Learned estimates of DFT results (not calculations)

We ran ML-r2SCAN+rVV10 on an Ag (110) contact to 1L PtSe2 and found that its unrelaxed work of adhesion is 0.93 J m-2.

We ran ML-r2SCAN+rVV10 on a Ru (11-20) contact to 1L arsenene and found that its unrelaxed work of adhesion is 4.71 J m-2.

We ran ML-r2SCAN+rVV10 on a Ni (100) contact to 1L α-In2Se3 (tetrahedral In down) and found that its unrelaxed work of adhesion is 3.63 J m-2.

We ran ML-r2SCAN+rVV10 on a Fe (100) contact to 1L GaSe and found that its unrelaxed work of adhesion is 1.81 J m-2.